# Values estimated by a neural network for known or invented materials

Crystal & Symmetry & System & Functional & Remark & Result \\
\hline
Fm-3m NaCl(100) on Pm-3m BaSnO3(100) & - & - & ML-r2SCAN+rVV10 with HSE06 band edges & - & barrier height for holes going from NaCl to BaSnO$_3$ -0.43 eV \\
ZrMo$_2$(100)/magnesium bromide (0001) & - & - & ML-r2SCAN+rVV10 with HSE06 band edges & this method failed a lab check & n-type Schottky barrier height 0.54 eV \\
Tb2PbN & P63/mmc & (0001) surface & ML-DFT-r2SCAN & - & surface formation energy 1.43 J m-2 \\
Bi3P & Im-3m & - & ML-r2SCAN+rVV10 & - & E$_f$ 0.19 eV atom⁻¹ \\
Tm3Ir5Ag & P63/mcm & - & ML-DFT-r2SCAN & 4f levels left out & estimated electronic band gap 0.00 eV \\
LiSeSb8 & Pmn21 & (120) surface & ML-DFT-r2SCAN & - & workfunction 4.42 eV \\
BL Ta$_2$NiSe$_6$ & - & - & ML-r2SCAN+rVV10 & this method failed a lab check & work of separation W$_{sep}$ 0.336 J m-2 \\
Mg$_2$In$_2$Se$_5$ & Pm & (011) slab, from the bulk band edges & ML-r2SCAN+rVV10 & - & valence band maximum below the vacuum level 5.66 eV \\
AcScO3 & Pm-3m & (310) surface & an ML model of the study of adsorption in HSE06 (starting from r2SCAN's structures) & - & CO adsorption energy (HSE06) -0.60 eV \\
AgZn$_3$GaSe$_5$ & P1 & - & ML-DFT-HSE06 & - & estimated electronic band gap 1.97 eV \\
bismuth stannate (110) grown on trigonal silica(10-10) & - & - & ML-r2SCAN+rVV10 & this method failed a lab check & W$_{sep}$ 2.06 J m-2 \\
CaZn$_5$Te$_2$Pt$_5$ & P3m1 & - & ML-DFT-r2SCAN & - & estimated electronic band gap 0.00 eV \\